Approximate values: calculated results with some random noise added.

What does approximate HSE06 give for the (0/+) charge transition level above the VBM of an O interstitial in monoclinic indium gallium zinc oxide (P2/m, alloy in an ordered configuration)? about 0.37 eV.
For sample 21 of the junction between Si0.5Ge0.5 and amorphous Ti0.50(Si,Ge)0.50 with S-for-Ge substitution in plane 1 (site 3, first coordination shell: 1 Ti, 3 Si), the approximate r2SCAN (VASP, relaxed) ΔE_seg (bulk reference) is -2.49 eV.
Applied to interstitial Si diffusion in hexagonal aluminium nitride (P6_3mc, wurtzite, +4 charge state) (remark: r2SCAN's barrier changed by +0.40 eV from the smaller supercell to the larger, so it may not be converged in the cell's size), approximate r2SCAN gives the upper-bound estimate of the three-dimensional migration energy barrier as about 3.0 eV.
Q: What is the approximate HSE06 with spin–orbit coupling valence band offset of Cd0.25Zn0.75O with respect to ZnO for the Cd0.25Zn0.75O/ZnO heterojunction, (0001) orientation, at the in-plane lattice constant of In0.25Ga0.75N (remark: this method failed a lab check: barrier for holes)? A: 0.01 eV.
Q: What is the approximate r2SCAN metastable (−/0) charge transition level above the VBM for a substitutional In impurity at the Hf site paired with a H interstitial in monoclinic hafnium(IV) oxide? A: 4.76 eV.
Property: (3−/−) charge transition level above the VBM; system: a substitutional B impurity at the Ga site paired with a substitutional O impurity at the As site in zinc-blende gallium monoarsenide (F-43m) (remark: B_Ga–O_As(-3) has rearranged away from the named sites); approximate HSE06 value: about 0.7 eV.
When Bi_N at the Al0.25Ga0.75N/GaN(0001) interface (impurity sheet density 2.85×10¹⁴ cm⁻²) is treated with approximate r2SCAN, the segregation energy from bulk Al0.25Ga0.75N is -0.4 eV.
As for a substitutional Ti impurity at the Hf site paired with a Hf vacancy defect in ferroelectric orthorhombic hafnium(IV) oxide (remark: the host may rearrange around Ti_Hf–v_Hf(0); Ti_Hf–v_Hf can rearrange into a lower defect), the metastable (0/+) charge transition level below the CBM with approximate HSE06 comes out at about 5.31 eV.
Within approximate r2SCAN (VASP, relaxed), the Φ_Bn shift for the amorphous Ti0.50(Si,Ge)0.50 contact to Si0.5Ge0.5 with Si replaced by As at film site 7 (neighbouring atoms 7 Ti, 2 Ge and 1 Si, wide sample 3) comes to -0.12 eV.
In the approximate HSE06 with spin–orbit coupling description of the In0.125Al0.875As0.9375P0.0625/In0.1875Al0.8125As0.0625P0.9375 heterojunction, (001) orientation, at the in-plane lattice constant of GaAs, the valence band offset of In0.125Al0.875As0.9375P0.0625 with respect to In0.1875Al0.8125As0.0625P0.9375 is 0.3 eV.
The approximate r2SCAN result for the metastable (+/2+) charge transition level above the VBM of an O vacancy defect in tetragonal tin(II) oxide is 0.00 eV.
Approximate r2SCAN+rVV10 with HSE06 band edges valence band offset of PtSeTe with respect to phosphorene for monolayer phosphorene stacked on monolayer PtSeTe (remark: this method failed a lab check: barrier for holes): about -0.05 eV.
Next is C on O's site next to C on O's site in monoclinic HfO2 (P21/c) (remark: C_O–C_O(+4) has rearranged away from the named sites; a level of C_O–C_O may be missing), where approximate HSE06 puts the (2+/4+) charge transition level above the VBM at 1.8 eV.
Note on Fddd BaAu2P4(001) on P63mc CdSe(10-10): conduction band offset of BaAu2P4 with respect to CdSe with approximate r2SCAN+rVV10 with HSE06 band edges is -0.7 eV.
The peak energy of the highest guest-atom jump for O migration by the vacancy mechanism in WSe2 (P63/mmc, bulk 2H, on Se's site, paired with a vacancy of Se, charge 0), according to approximate HSE06, is 3.4 eV.
The approximate r2SCAN functional places the migration barrier for 3D percolation for interstitial O diffusion in cubic carbon (Fd-3m, diamond-cubic, neutral) at 3.1 eV.
